Approximate values from a learned model for known or invented materials (not calculations).

With ML-r²SCAN, we obtain for LiLuMgN₂ (P3m1) (temperature: 300) a directionally averaged lattice thermal conductivity κl at 300 K for a monoisotopic composition (Peierls–Boltzmann equation, r2SCAN) of 10 W/m·K.